Compound & Symmetry & System & Theory & Remark & Result \\
\hline
F2OSe & F23 & - & ML-DFT (r2SCAN) & - & electron effective mass for density of states calculations 6.2 mₑ \\
YSnGa & P-6m2 & - & ML-DFT (r2SCAN) & - & elastic anisotropy index Aᵁ 1.41 \\
BiCu2NdO6 & P2_1/c & at T = 300 K & ML-DFT (r2SCAN) & - & median free path of the heat carriers 37 nm \\
ordered Ta0.5Nb1.5TiV3O12 & P-1 & - & ML-r2SCAN+U & - & energy of the lowest non-ferromagnetic order relative to the ferromagnetic state -1 meV per magnetic atom \\
CdCl6Rb2Sn & R-3 & - & ML-r2SCAN with spin–orbit coupling & - & r2SCAN-calculated gap including spin-orbit effects 2.37 eV \\
CrF8Sc2 & C2/c & at T = 300 K & ML-r2SCAN+U & - & κL 2.46 W/(m K) \\
Y7MgMn8Tc8Pd16 & I-4m2 & - & ML-DFT (r2SCAN) & - & reflectivity at the dip 52.5 % \\
CdSe2Sn & P-1 & at T = 300 K & ML-r2SCAN+rVV10 & - & Γ_4ph as a percentage of Γ_total for heat-carrying phonons 15.4 \\
HfRh on AlP(001) & - & - & ML-r2SCAN with HSE06 band edges & this method failed a lab check & hole barrier height 1.71 eV \\
LaO8RbW2 & C2/m & - & ML-r2SCAN+rVV10 & - & predicted direct band gap 4.20 eV \\
Fe2O14P4Pt & P-1 & - & ML-r2SCAN+U & - & highest Γ-point LO phonon wavenumber 1277 cm-1 \\
K2LuTe4Ti & P2/m & - & ML-r2SCAN+rVV10 & - & predicted direct band gap 0.60 eV \\